Neural-network predictions for possibly hypothetical materials (not first-principles results)

When LiCuZnBaSe$_4$ (I-4, #82) is calculated with ML-r²SCAN+rVV10, the estimated E$_g$ is 0.00 eV.